Estimated by a model fitted to DFT

Pm-3m Ti3AlN(110) on Pnma CaSnO3(010) by ML-r2SCAN+rVV10 (remark: this method failed a lab check: work of separation) -> work of separation 4.63 J/m²
CaAgP(10-10) covered by SrCuAs(0001) by ML-r2SCAN+rVV10 -> work of separation 1.79 J/m²
Fm-3m Co2FeAl(111) on P-3m1 PdTe2(0001) by ML-r2SCAN+rVV10 -> work of separation 3.08 J/m²
ScPdSb(100) covered by GaS(0001) by ML-r2SCAN+rVV10 -> work of separation 0.52 J/m²
Au(001) on Nb-ended Nb2AlC(0001) (211 MAX structure) by ML-r2SCAN+rVV10 (remark: this method has passed no lab check, and failed one on pairs that react) -> work of separation 4.38 J/m²
cubic ZnS(100) covered by SrTiO3(100) by ML-r2SCAN+rVV10 -> work of separation 1.23 J/m²
Cmcm FeAl6(001) on P63/mmc MoS2(0001) by ML-r2SCAN+rVV10 (remark: this method failed a lab check: work of separation) -> work of separation 0.7 J/m²
RbTbS2(10-14) covered by Bi(01-12) by ML-r2SCAN+rVV10 (remark: this method failed a lab check: work of separation) -> work of separation 0.35 J/m²